These calculated values have been blurred a little, so none is exact

approximate HSE06 run on baddeleyite (ZrO2), C_O-Hf_Zr complex finished: stabilization energy of the pair in C_O(+3) + Hf_Zr(0) → C_O–Hf_Zr(+3) = -0.02 eV
approximate HSE06 run on α-Al2O3, nearest-neighbor pair of nitrogen substituting for oxygen and carbon in place of one oxygen atom finished: -1/-2 charge-state transition energy above the VBM = 4.81 eV
approximate HSE06 run on wurtzite GaN [P63mc], nearest-neighbor pair of calcium replacing a gallium atom and aluminum replacing a gallium atom finished: pair binding energy for a Fermi level at mid-gap = -0.01 eV
approximate HSE06 run on 3C-SiC, vacant C site with the H interstitial as its nearest neighbour (remark: the atom fills the vacancy) finished: ε(+3/+1) referenced to the valence band edge = 0.91 eV